Output of a DFT surrogate for known or invented materials (not first-principles results)

We ran ML-r2SCAN+rVV10 on Rb₂Pu₂Fe₂Rh₃S₃ (space group P1) and found that its plasma energy is 1.3 eV.